Machine-learning estimates, not calculations

We ran ML-estimated r²SCAN on vacancy-assisted diffusion of substitutional Ni on Al sites in Al2O3 (R-3c, no. 167) (corundum, charge state -2) and found that its migration barrier is 2.68 eV. We ran estimated HSE on substitutional As on the N site complexed with interstitial N in 2H-AlN and found that its pair binding energy (energy cost of separating the pair) for As_N^{0} + N_i^{0} ⇌ (As_N-N_i)^{0} is 0.61 eV. We ran ML-predicted HSE on substitutional Ba on the Si site complexed with substitutional Ge on the Si site in α-quartz SiO2 (P3221, no. 154) (remark: shallow levels aren't counted) and found that its trap level Et − Ev (2+/+) is 0.46 eV. We ran estimated HSE on substitutional Be on the Ce site complexed with substitutional Sc on the Ce site in fluorite CeO2 and found that its pair binding energy (energy cost of separating the pair) for Be_Ce^{+} + Sc_Ce^{-} ⇌ (Be_Ce-Sc_Ce)^{0} is 0.85 eV. When substitutional W on the Si site complexed with interstitial Ni in 4H-SiC is calculated with estimated HSE, the pair binding energy (energy cost of separating the pair) for neutral defects is 0.77 eV. We ran ML-predicted HSE on substitutional Al on the Mo site complexed with interstitial S in molybdenite (MoS2) (P63/mmc, no. 194) and found that its pair binding energy (energy cost of separating the pair) for Al_Mo^{-} + S_i^{0} ⇌ (Al_Mo-S_i)^{-} is 2.04 eV. We ran ML-estimated HSE on substitutional Na on the La site complexed with interstitial K in rhombohedral perovskite AlLaO3 and found that its pair binding energy (energy cost of separating the pair) for neutral defects is 5.7 eV. When substitutional K on the Zr site complexed with a vacancy on the Hf sublattice in ZrHfO4 (Pc, no. 7) (an ordered alloy) is calculated with estimated HSE, the pair binding energy (energy cost of separating the pair) for K_Zr^{3-} + V_Hf^{2-} ⇌ (K_Zr-V_Hf)^{5-} is 0.84 eV. We ran surrogate HSE on substitutional C on the O site complexed with interstitial Ni in bixbyite In2O3 (Ia-3, no. 206) (remark: shallow levels aren't counted) and found that its trap depth Ec − Et (4+/2+) is 0.72 eV. We ran ML-estimated HSE on a substitutional P dopant complexed with interstitial C in c-Si (remark: shallow levels aren't counted) and found that its trap level Et − Ev (0/−) is 0.89 eV. When substitutional Be on the Zr site complexed with substitutional Sn on the Zr site in zircon (ZrSiO4) is calculated with surrogate HSE (remark: shallow levels aren't counted), the trap level Et − Ev (−/2−) is 1.34 eV. We ran ML-estimated HSE on substitutional Mn on the Ga site complexed with interstitial F in zinc-blende GaAs (F-43m, no. 216) and found that its pair binding energy (energy cost of separating the pair) for neutral defects is 0.64 eV. We ran ML-HSE on substitutional In on the Sr site complexed with substitutional Si on the Sr site in tetragonal TiSrO3 (remark: shallow levels aren't counted) and found that its trap level Et − Ev (3+/+) is 3.02 eV. When substitutional Li on the Zn site complexed with interstitial F in B4 ZnO is calculated with ML-predicted HSE, the pair binding energy (energy cost of separating the pair) for Li_Zn^{-} + F_i^{+} ⇌ (Li_Zn-F_i)^{0} is 1.35 eV. When diffusion of interstitial Co in ZrO2 (P42/nmc, no. 137) (tetragonal, charge state +1) is calculated with ML-predicted r²SCAN, the migration barrier is 1.55 eV. We ran surrogate HSE on substitutional La on the Ga site complexed with substitutional S on the O site in monoclinic Ga2O3 (remark: shallow levels aren't counted) and found that its trap level Et − Ev (2+/0) is 1.8 eV. When substitutional Ta on the Hf site complexed with interstitial Cr in monoclinic HfO2 is calculated with ML-predicted HSE, the pair binding energy (energy cost of separating the pair) for Ta_Hf^{0} + Cr_i^{0} ⇌ (Ta_Hf-Cr_i)^{0} is 0.56 eV. When a vacancy on the O sublattice complexed with interstitial Cl in hexagonal La2O3 is calculated with ML-predicted HSE (remark: shallow levels aren't counted), the trap level Et − Ev (0/−) is 4.47 eV. We ran ML-predicted HSE on substitutional Mg on the Zn site complexed with substitutional Re on the Ga site in ZnGaInO4 (P2/m, no. 10) (an ordered alloy) and found that its pair binding energy (energy cost of separating the pair) for Mg_Zn^{0} + Re_Ga^{3+} ⇌ (Mg_Zn-Re_Ga)^{3+} is -0.04 eV. We ran ML-estimated HSE on substitutional In on the Ge site complexed with substitutional Mg on the Ge site in quartz-type GeO2 (remark: shallow levels aren't counted) and found that its trap level Et − Ev (−/2−) is 3.55 eV. We ran ML-predicted HSE on B on In's site next to Re on In's site in zinc-blende InP (F-43m) (remark: shallow levels aren't counted) and found that its trap depth Ec − Et (+/0) is 0.27 eV. When diffusion of interstitial I in Al5Y3O12 (Ia-3d, no. 230) (garnet, charge state +1) is calculated with estimated r²SCAN, the migration barrier is 1.11 eV.